Surrogate-model predictions

ML-estimated r²SCAN+rVV10 gives orthorhombic HfSi(001)/bcc Ta(110) a work of separation of 3.78 J/m². ML-estimated r²SCAN+rVV10 gives fcc Al(111)/cubic Nb3Pt(100) a work of separation of 3.78 J/m². ML-estimated r²SCAN+rVV10 gives P42/mnm MnF2(100) on P63/mmc MoS2(0001) a work of separation of 0.26 J/m². ML-estimated r²SCAN+rVV10 predicts that hexagonal NiSb(0001)/hexagonal Zn(0001) has a work of separation of 2.57 J/m². ML-estimated r²SCAN+rVV10 predicts that bcc Nb(110)/cubic VH2(110) has a work of separation of 3.74 J/m². ML-estimated r²SCAN+rVV10 gives tetragonal Cu2HgGeS4(103)/hexagonal MoS2(0001) a work of separation of 0.27 J/m². ML-estimated r²SCAN+rVV10 gives L12 VRh3(111)/trigonal HfTe2(0001) a work of separation of 1.34 J/m². ML-estimated r²SCAN+rVV10 gives tetragonal Ta3B2(111)/trigonal HfTe2(0001) a work of separation of 1.32 J/m². ML-estimated r²SCAN+rVV10 predicts that P6/mmm BaAg5(0001) on Pnma SrIn2O4(100) (remark: this method failed a lab check: work of separation) has a work of separation of 2.08 J/m². ML-estimated r²SCAN+rVV10 gives antiperovskite Na3OCl(110)/rhombohedral LaAlO3(10-14) a work of separation of 0.94 J/m². ML-estimated r²SCAN+rVV10 gives fcc Ac(100)/tetragonal SrHBr(001) (remark: this method failed a lab check: work of separation) a work of separation of 0.35 J/m². ML-estimated r²SCAN+rVV10 gives trigonal SrMg2Bi2(0001)/cubic ZnSe(110) a work of separation of 0.62 J/m².